Estimated by a model fitted to DFT

ML-estimated r²SCAN+rVV10 run on CuPd(110) bonded to CeO2(111) (remark: this method failed a lab check: a work of adhesion's change between two substrates) finished: interfacial work of separation = 1.41 J m-2
ML-estimated r²SCAN+rVV10 run on β-W(100) on top of TiSi2(010) [Cmcm] finished: interfacial work of separation = 5.64 J m-2
ML-estimated r²SCAN+rVV10 run on HfGeTe4(010) on top of GaP(110) finished: interfacial work of separation = 0.36 J m-2
ML-estimated r²SCAN+rVV10 run on Sn(110) on top of As2Se3(010) (remark: this method failed a lab check: work of separation) finished: interfacial work of separation = 0.41 J m-2
ML-estimated r²SCAN+rVV10 run on Cu(111) on top of Ba2PCl(0001) (remark: this method failed a lab check: work of separation) finished: interfacial work of separation = 0.62 J m-2
ML-estimated r²SCAN+rVV10 run on SrNb2O6(010) on top of Ga2Se3(010) finished: interfacial work of separation = 0.56 J m-2
ML-estimated r²SCAN+rVV10 run on Pd7Se4(110) on top of K3Sb(0001) (remark: this method failed a lab check: work of separation) finished: interfacial work of separation = 1.07 J m-2
ML-estimated r²SCAN+rVV10 run on Fm-3m NaBr(110) on C2/m Ga2O3(100) finished: interfacial work of separation = 0.42 J m-2
ML-estimated r²SCAN+rVV10 run on PbZrO3(001) on top of CuCrO2(1-102) finished: interfacial work of separation = 1.8 J m-2
ML-estimated r²SCAN+rVV10 run on Pm-3m FeRh(100) on P63/mmc AuSn(10-10) finished: interfacial work of separation = 2.65 J m-2
ML-estimated r²SCAN+rVV10 run on Zr(0001) bonded to LaInO3(001) (remark: this method failed a lab check: a work of adhesion's change between two substrates) finished: interfacial work of separation = 3.93 J m-2
ML-estimated r²SCAN+rVV10 run on R-3m LaCuO2(01-12) on P-3m1 BaMg2Sb2(10-11) finished: interfacial work of separation = 0.77 J m-2
ML-estimated r²SCAN+rVV10 run on C2/m Nb2Se(001) on P63/mmc Tc(10-10) finished: interfacial work of separation = 2.49 J m-2
ML-estimated r²SCAN+rVV10 run on Bi(0001) bonded to AlF3(10−10) (remark: this method failed a lab check: a work of adhesion's change between two substrates) finished: interfacial work of separation = 0.17 J m-2
ML-estimated r²SCAN+rVV10 run on KH(100) on top of Sr2ZnN2(001) finished: interfacial work of separation = 0.8 J m-2
ML-estimated r²SCAN+rVV10 run on RuAl(110) on OsO2(101) (rutile structure) (remark: this method has passed no lab check, and failed one on pairs that react) finished: interfacial work of separation = 3.21 J m-2
ML-estimated r²SCAN+rVV10 run on Be(0001) on TiB(210) (FeB structure) (remark: this method has passed no lab check, and failed one on pairs that react) finished: interfacial work of separation = 3.58 J m-2
ML-estimated r²SCAN+rVV10 run on Fe3O4(100) on top of KSmS2(10-14) (remark: this method failed a lab check: work of separation) finished: interfacial work of separation = 1.03 J m-2
ML-estimated r²SCAN+rVV10 run on MgO2H2(0001) on top of Ge2ON2(110) finished: interfacial work of separation = 0.89 J m-2
ML-estimated r²SCAN+rVV10 run on MnPS3(001) on top of TcP3(100) finished: interfacial work of separation = 0.34 J m-2
ML-estimated r²SCAN+rVV10 run on La(111) bonded to baddeleyite-structured HfO2(001) (remark: this method failed a lab check: a work of adhesion's change between two substrates) finished: interfacial work of separation = 1.99 J m-2
ML-estimated r²SCAN+rVV10 run on HfMo2(110) on top of Pd5B2(100) finished: interfacial work of separation = 4.23 J m-2
ML-estimated r²SCAN+rVV10 run on Ti5Se4(110) on top of tetragonal GeO2(101) (remark: this method failed a lab check: work of separation) finished: interfacial work of separation = 1.61 J m-2
ML-estimated r²SCAN+rVV10 run on W2C(101) on top of NaHoS2(0001) (remark: this method failed a lab check: work of separation) finished: interfacial work of separation = 1.61 J m-2